To the reader: each result here is what a machine-learned model estimates the named functional would give, not a calculation or measurement. Some random noise has been added.

This section concerns the Si_Ti-Coᵢ complex in rutile (O₂Ti), whose binding energy (positive if they attract) (between neutral defects) in estimated hybrid DFT (HSE06) is 0.56 eV.
The table lists the estimated hybrid DFT (HSE06) total binding energy (fully separated minus clustered, neutral charge states throughout) for a cluster of three Mg and one In substituted next to a vacancy in silicon as 6.40 eV.
The relaxed work of separation for Nb(110) bonded to TiO2-terminated cubic perovskite-type BaTiO3(001) with an amount of hydrogen equivalent to 0.33 ML in between (remark: not checked against measurements), according to estimated DFT (r2SCAN), is 2.4 J m⁻².
Estimated hybrid DFT (HSE06) | a Pt–Sr defect pair (Pt(Ge)–Sr(Ge)) in zinc-blende SiGe (No. 216, ordered alloy phase) | E_bind for neutral pair from neutral constituents (positive if bound) | 1.22 eV
Note on substitutional nickel on the Mo site as a nearest neighbour of hafnium occupying one Mo site in ML MoS2: binding energy (energy released when two neutral defects form a neutral pair) with estimated hybrid DFT (HSE06) is about 0.90 eV.
Property: complex binding energy for neutral pair from neutral constituents (positive = bound); system: Cl_{i}–S_{O} in hafnon (HfSiO4); estimated hybrid DFT (HSE06) value: 1.2 eV.
Q: What is the estimated DFT (r2SCAN) solute segregation energy (energy with the dopant at its preferred interface site less that with it in the semiconductor) for substitutional selenium at the junction of ZrVSi (relaxed from COD 9008332) and Ge(110) (remark: an idealized interface)? A: -3.0 eV.
With estimated r2SCAN+rVV10, the relaxed work of separation (cost per unit area of detaching the film, with the impurity on the more favourable face) for rock salt-type HfN(001) coated with Sn(100), with sulfur at 7.1 atoms per nm² at the boundary (remark: this method has passed no lab check, and failed one on pairs that react) is 0.8 J m⁻².
Checked the estimated DFT (r2SCAN) best-site segregation energy for an interstitial cobalt atom at the boundary between Ge(110) and a film of Cu (fcc) (remark: an idealized interface) and got -1.3 eV.
With estimated DFT (r2SCAN), the minimum segregation energy (interface minus semiconductor interior, at the most favourable site) for Pt on Si(110) with an extra scandium atom between lattice sites at the interface (remark: an idealized interface) is -3.84 eV.
The table lists the estimated hybrid DFT (HSE06) trap binding energy (last interstitial only, all species neutral, positive if trapped) for interstitial sodium attached to a vacant site bordered by four Ga in substitutional positions in diamond-cubic Ge (Fd-3m) as 1.4 eV.
Applied to interstitial Ag next to interstitial Au in 2H-WS2 (P63/mmc), estimated hybrid DFT (HSE06) gives the binding energy Eb (neutral defects, energy released on pairing) as 0.73 eV.
Estimated DFT (r2SCAN) predicts the segregation energy for the palladium interstitial at the V3B2 (relaxed from COD 1510850)/Si(001) interface (remark: an idealized interface) to be about -1.86 eV.
[estimated hybrid DFT (HSE06)] The E_bind (neutral defects, positive if bound) for a nearest-neighbor Y_{N}–V_{O} pair in sinoite (Si2N2O) is 2.95 eV.
